Surrogate-model predictions

[ML-estimated r2SCAN+rVV10] Fm-3m Pb(111) on Pm-3m YZn(100): work of separation = 2.03 J/m2
[ML-estimated r2SCAN+rVV10] CuAu (110) grown on SrNb₄O₆ (001): work of separation = 1.45 J/m2
[ML-estimated r2SCAN+rVV10] NdCd (111) grown on ThTe (110): work of separation = 1.64 J/m2
[ML-estimated r2SCAN+rVV10] Co₂FeAl (110) grown on SrPd₂ (110): work of separation = 2.87 J/m2
[ML-estimated r2SCAN+rVV10] IrO₂ (100) grown on ScPt (110): work of separation = 4.8 J/m2
[ML-estimated r2SCAN+rVV10] I4/mmm VNi3(101) on R-3m KPrO2(10-14) (remark: this method failed a lab check: work of separation): work of separation = 1.3 J/m2
[ML-estimated r2SCAN+rVV10] Cu (110) grown on TaP (001): work of separation = 4.02 J/m2
[ML-estimated r2SCAN+rVV10] Ti₂InN (0001) grown on AlAs (110) (remark: this method failed a lab check: work of separation): work of separation = 2.79 J/m2
[ML-estimated r2SCAN+rVV10] MoN-ended δ-MoN-type MoN (112̄0)/Al (111) interface (remark: this method has passed no lab check, and failed one on pairs that react): work of separation = 3.2 J/m2
[ML-estimated r2SCAN+rVV10] Pm-3m ZrRh3(100) on Fm-3m CdF2(111) (remark: this method failed a lab check: work of separation): work of separation = 1.61 J/m2
[ML-estimated r2SCAN+rVV10] PaIr₃ (100) grown on CaAg (001): work of separation = 3.26 J/m2
[ML-estimated r2SCAN+rVV10] Ta₂Te₃ (201̄) grown on TiRu (100): work of separation = 1.85 J/m2
[ML-estimated r2SCAN+rVV10] Sr(001) on Ta2C(0001) (anti-CdI2 structure) (remark: this method has passed no lab check, and failed one on pairs that react): work of separation = 1.87 J/m2
[ML-estimated r2SCAN+rVV10] Ni(111) on PtSi(111) (MnP structure) (remark: this method has passed no lab check, and failed one on pairs that react): work of separation = 3.53 J/m2
[ML-estimated r2SCAN+rVV10] CdP₂ (010) grown on BaBr₂ (100): work of separation = 0.65 J/m2
[ML-estimated r2SCAN+rVV10] TiAl₃ (001) grown on Nb₃Pt (110): work of separation = 4.07 J/m2
[ML-estimated r2SCAN+rVV10] R3m NiS(10-11) on Fm-3m Pd(111): work of separation = 2.54 J/m2
[ML-estimated r2SCAN+rVV10] MoC (101̄1) grown on Ir (100): work of separation = 5.54 J/m2
[ML-estimated r2SCAN+rVV10] I41/a ZrGeO4(112) on I-42d ZnSnSb2(101): work of separation = 0.96 J/m2
[ML-estimated r2SCAN+rVV10] PtTe (0001) grown on Bi₄O₇ (010) (remark: this method failed a lab check: work of separation): work of separation = 0.33 J/m2
[ML-estimated r2SCAN+rVV10] fluorite-type CeO₂ (111)/Sr (111) interface (remark: this method failed a lab check: a work of adhesion's change between two substrates): work of separation = 1.94 J/m2
[ML-estimated r2SCAN+rVV10] Y₂BiO₂ (001) grown on Ni (111): work of separation = 2.94 J/m2
[ML-estimated r2SCAN+rVV10] Cu₂SnTe₃ (010) grown on Bi₂Sn₂O₇ (110) (remark: this method failed a lab check: work of separation): work of separation = 0.32 J/m2
[ML-estimated r2SCAN+rVV10] BaNbO₃ (100) grown on Sr₂Ru₃O₁₀ (101̄): work of separation = 3.87 J/m2
[ML-estimated r2SCAN+rVV10] Rh (111) grown on Th (111): work of separation = 5.08 J/m2
[ML-estimated r2SCAN+rVV10] ScNi₂ (100) grown on V₂AlC (0001): work of separation = 4.41 J/m2
[ML-estimated r2SCAN+rVV10] Au (111) grown on Pa (101): work of separation = 3.51 J/m2
[ML-estimated r2SCAN+rVV10] P4/mmm MnPt(110) on P6/mmm YSi2(11-20): work of separation = 3.02 J/m2
[ML-estimated r2SCAN+rVV10] P63/mmc V2AlC(0001) on Cmc21 WP2(010): work of separation = 3.85 J/m2
[ML-estimated r2SCAN+rVV10] KCl (100) grown on SrCaSn (100): work of separation = 0.37 J/m2
[ML-estimated r2SCAN+rVV10] F-43m TiCoSb(110) on P21/c SrBiO3(010): work of separation = 3.18 J/m2
[ML-estimated r2SCAN+rVV10] V₃Sb (110) grown on NaBr (110) (remark: this method failed a lab check: work of separation): work of separation = 0.83 J/m2